# Predictions of a model fitted to DFT for possibly hypothetical materials (not simulated directly)

We ran ML-r2SCAN on a-Co₃₅Si₃₇P₂₈ (remark: a learned potential made the glass; the modulus is about 15% above a fully relaxed glass's) and found that its elastic modulus is 148 GPa. We ran ML-r2SCAN+rVV10 on amorphous 67.5SnO₂·32.5B₂O₃ (remark: a learned potential made the glass) and found that its elastic modulus is 87 GPa. We ran ML-r2SCAN+rVV10 on a-Si₆₉N₃₁ (ρ = 2.137 g/cm³) (remark: a learned potential made the glass) and found that its elastic modulus is 114 GPa. When amorphous 48.5Nb₂O₅·39.8Al₂O₃·5.8La₂O₃·5.8SiO₂ is calculated with ML-r2SCAN+rVV10 (remark: a learned potential made the glass), the elastic modulus is 94 GPa. We ran ML-r2SCAN on Al₃₆Sn₂₉B₃₅ metallic glass (remark: a learned potential made the glass; the modulus is about 15% above a fully relaxed glass's) and found that its elastic modulus is 79 GPa. When amorphous 81Al₂O₃·19Ta₂O₅ is calculated with ML-r2SCAN+rVV10 (remark: a learned potential made the glass), the elastic modulus is 147 GPa. When amorphous 54.8Ta₂O₅·37.5Y₂O₃·7.7ZrO₂ is calculated with ML-r2SCAN+rVV10 (remark: a learned potential made the glass), the elastic modulus is 104 GPa. When a-Ga₅₈Ge₂₆As₁₆ is calculated with ML-r2SCAN+rVV10 (remark: a learned potential made the glass), the elastic modulus is 73 GPa. When amorphous 63.9WO₃·16.8ZrO₂·14.7SnO₂·4.7Al₂O₃ is calculated with ML-r2SCAN+rVV10 (remark: a learned potential made the glass), the elastic modulus is 50.5 GPa. When a-Fe₇₂B₄P₃N₂₁ is calculated with ML-r2SCAN (remark: a learned potential made the glass; the modulus is about 15% above a fully relaxed glass's), the elastic modulus is 155 GPa. We ran ML-r2SCAN+rVV10 on a-Ge₇Sb₄₉Se₄₄ (remark: a learned potential made the glass) and found that its elastic modulus is 23.3 GPa. We ran ML-r2SCAN+rVV10 on amorphous 63SiO₂·19BaO·18CaO (remark: a learned potential made the glass) and found that its elastic modulus is 60 GPa. When amorphous 58.7Ta₂O₅·27TiO₂·14.3SiO₂ is calculated with ML-r2SCAN+rVV10 (remark: a learned potential made the glass), the elastic modulus is 92 GPa. We ran ML-r2SCAN+rVV10 on a-Ge₃₉Te₂₇Se₂₂S₁₂ (remark: a learned potential made the glass) and found that its elastic modulus is 22.9 GPa. When amorphous Ti69Al16Si15 oxide is calculated with ML-r2SCAN+rVV10 (remark: a learned potential made the glass), the elastic modulus is 114 GPa. When a-Si₀.₉₅B₀.₀₅O₀.₄₇₂N₁.₀₀₂ is calculated with ML-r2SCAN+rVV10 (remark: a learned potential made the glass), the elastic modulus is 199 GPa. When Ta₅₄Fe₃₇Sc₉ metallic glass is calculated with ML-r2SCAN (remark: a learned potential made the glass; the modulus is about 15% above a fully relaxed glass's), the elastic modulus is 120 GPa. When a-Al₀.₉₃La₀.₀₇O₁.₁₁N₀.₂₆ is calculated with ML-r2SCAN+rVV10 (remark: a learned potential made the glass), the elastic modulus is 159 GPa. When a-Al₀.₇₁Si₀.₂₉O₀.₈₇₅N₀.₅₁₄ is calculated with ML-r2SCAN+rVV10 (remark: a learned potential made the glass), the elastic modulus is 178 GPa. When amorphous 71.8La₂O₃·10Bi₂O₃·18.2HfO₂ is calculated with ML-r2SCAN+rVV10 (remark: a learned potential made the glass), the elastic modulus is 77 GPa. We ran ML-r2SCAN on amorphous Cu64P24Si12 (remark: a learned potential made the glass; the modulus is about 15% above a fully relaxed glass's) and found that its elastic modulus is 88 GPa. When a-GeO₀.₉₁₈N₀.₇₂₁ is calculated with ML-r2SCAN+rVV10 (remark: a learned potential made the glass), the elastic modulus is 92 GPa. We ran ML-r2SCAN+rVV10 on amorphous Si65Al21B8Sr6 oxynitride with 36% N (remark: a learned potential made the glass) and found that its elastic modulus is 122 GPa. We ran ML-r2SCAN+rVV10 on amorphous 52.3HfO₂·34.1TiO₂·13.6Al₂O₃ (remark: a learned potential made the glass) and found that its elastic modulus is 144 GPa. When amorphous Al50Si41Zr9 oxide is calculated with ML-r2SCAN+rVV10 (remark: a learned potential made the glass), the elastic modulus is 101 GPa. When amorphous Si52B26Al22 is calculated with ML-r2SCAN (remark: a learned potential made the glass; the modulus is about 15% above a fully relaxed glass's), the elastic modulus is 111 GPa. We ran ML-r2SCAN+rVV10 on a-Si₀.₆₄Ca₀.₂₈Zr₀.₀₈O₀.₇₇₂N₀.₆₃₂ (remark: a learned potential made the glass) and found that its elastic modulus is 117 GPa. When amorphous 41.6BaO·15.6Ga₂O₃·27.7WO₃·15GeO₂ is calculated with ML-r2SCAN+rVV10 (remark: a learned potential made the glass), the elastic modulus is 44.8 GPa. We ran ML-r2SCAN+rVV10 on a-Si₂₄As₂₉Se₄₇ (remark: a learned potential made the glass) and found that its elastic modulus is 16.1 GPa. We ran ML-r2SCAN+rVV10 on a-Si₀.₆₇Al₀.₃₃O₁.₃₃₅N₀.₃₃₄ (remark: a learned potential made the glass) and found that its elastic modulus is 117 GPa. When a-Si₃₉C₆₁ (ρ = 2.475 g/cm³) is calculated with ML-r2SCAN+rVV10 (remark: a learned potential made the glass), the elastic modulus is 221 GPa. We ran ML-r2SCAN+rVV10 on amorphous Ge34As28Se38 (remark: a learned potential made the glass) and found that its elastic modulus is 29.0 GPa.